Output of a DFT surrogate for known or invented materials (not first-principles results).

formula  symmetry  case  functional  remark  result
melt-quenched amorphous aluminum tantalum lanthanum silicon oxide (Ta/(Al+Ta+La+Si) = 0.13, La/(Al+Ta+La+Si) = 0.09, Si/(Al+Ta+La+Si) = 0.05)  -  -  ML-r2SCAN with HSE06's shift  a learned potential made the glass; this method failed a lab check  predicted Tauc gap 5.43 eV
Al3Bi4La  P-43m, #215  vacancy-mediated aluminum self-diffusion, ion charge: 3, path: the easiest  ML-r2SCAN+rVV10 on a learned potential's paths  -  activation energy for migration 0.88 eV
Cu2K2Te4Th (21-1) surface  C2/m, #12  -  ML-r2SCAN+rVV10  -  specific surface energy 0.39 J/m2
4H-SiC–Y0.8Nb0.2O1.7 interface  -  -  ML-r2SCAN with hybrid band edges  a learned potential made the glass; this method failed a lab check  conduction-band edge of Y0.8Nb0.2O1.7 above that of 4H-SiC -0.17 eV
amorphous La48Nb25Bi15Y12 oxide  -  -  ML-r2SCAN+rVV10  a learned potential made the glass  formation energy per atom (E_form) -3.23 eV/atom
O8Sr6Ti  C2/m, #12  -  ML-HSE06  -  predicted energy band gap 4.52 eV
Ac2Al3S3O14F5  P-1  -  ML-r2SCAN+rVV10  -  predicted energy band gap 6.99 eV
Ag(111) (Fm-3m) on PbTe(100) (Fm-3m)  -  -  ML-r2SCAN+rVV10  this method failed a lab check  ideal work of separation (W_sep) 0.95 J/m2
CrCuS4Sn (110) surface  Imma, #74  from the bulk band edges  ML-r2SCAN  -  E_vac − E_VBM 5.62 eV
ThSc16UH18  Ibam  -  ML-PBEsol  -  bulk modulus 82 GPa
amorphous SiO2/HfO2 with an oxide layer of 75% Pm and 25% Nd  -  -  ML-r2SCAN  a learned potential made the glass; this method failed a lab check; the HfO2 is largely crystalline  V_th shift -0.561 V
Ac3OTl (111) surface  Pm-3m, #221  -  ML-r2SCAN+rVV10  -  specific surface energy 0.95 J/m2
YGa6/CdZnTe2(001) metal-semiconductor junction  -  -  ML-r2SCAN  -  specific interface energy γ_i -0.16 J/m2
AgBr4Na3  Pm-3m, #221  -  ML-r2SCAN and r2SCAN+rVV10  -  static ε_r 8.3
Ca3Ga2P4  C2/c, #15  gallium-on-phosphorus antisite, under the most favorable growth conditions for the defect  ML-r2SCAN with HSE06 band edges  further charges may be stable  midgap formation energy 1.80 eV
InxAl1−xP (x = 0.9375)–Zn0.125Mg0.875S0.125Se0.875 heterointerface on InP(001)  -  -  ML-HSE06 with spin–orbit coupling  this method failed a lab check  valence-band edge of In0.9375Al0.0625P above that of Zn0.125Mg0.875S0.125Se0.875 1.23 eV
GaInSr  P-62m, #189  -  ML-r2SCAN  -  bulk modulus 42.4 GPa
melt-quenched amorphous Ge–Sb–Te–Se (32 at.% Ge, 6 at.% Sb, 52 at.% Te and 10 at.% Se)  -  -  ML-r2SCAN with HSE06's shift  a learned potential made the glass; this method failed a lab check  predicted Tauc gap 0.55 eV
As2K4Zn  I4/mmm, #139  arsenic-on-zinc antisite, under the most favorable growth conditions for the defect  ML-r2SCAN with HSE06 band edges  further charges may be stable  midgap formation energy 0.67 eV
O3SSi2  Cm, #8  fluorine substitutional on oxygen  ML-r2SCAN+rVV10 with HSE06 band edges  further charges may be stable  trap level E_t − E_v (0/-1) 3.96 eV
melt-quenched amorphous indium magnesium aluminum gallium oxide (Mg/(In+Mg+Al+Ga) = 0.22, Al/(In+Mg+Al+Ga) = 0.16, Ga/(In+Mg+Al+Ga) = 0.08)  -  -  ML-r2SCAN+rVV10  a learned potential made the glass  formation energy per atom (E_form) -2.23 eV/atom
La  P63/mmc, #194  dilute In impurity  ML-r2SCAN  -  solution energy relative to the elemental solute -1.21 eV
BaBrF5Ga2Te  C2, #5  oxygen substitutional on fluorine  ML-HSE06  further charges may be stable  trap level E_t − E_v (0/-1) 0.93 eV
amorphous Cr41Ca30Si29 oxide  -  -  an ML model of a learned potential  -  mass density 3.32 g/cm3
Sr2WO5  Pnma  -  ML-HSE06  -  ΔH_f -2.75 eV/atom
CdLa2Se4  P21/m, #11  -  ML-r2SCAN+rVV10  -  effective mass of holes 0.56 m_e
ordered Be3BiSe2.5S2.5  Pbcm, #57  -  ML-HSEsol  -  predicted energy band gap 1.96 eV
melt-quenched amorphous SiBON (29 at.% Si, 12.4 at.% B, 22.9 at.% O and 35.8 at.% N)  -  -  ML-r2SCAN+rVV10  a learned potential made the glass  formation energy per atom (E_form) -1.63 eV/atom
melt-quenched amorphous silicon yttrium aluminum oxide (Y/(Si+Y+Al) = 0.25, Al/(Si+Y+Al) = 0.25)  -  -  ML-r2SCAN+rVV10  a learned potential made the glass  formation energy per atom (E_form) -3.25 eV/atom
CsF6HHg  Cm, #8  -  ML-r2SCAN  -  effective mass of holes 7.2 m_e
F2Ge2Ho3LiO8  C2/c, #15  -  ML-r2SCAN  -  r2SCAN-BTE orientationally averaged lattice thermal conductivity at 300 K in the isotopically pure limit 2.67 W m-1 K-1
Y4SnSb2  Cccm  -  ML-HSE06  -  predicted energy band gap 0.00 eV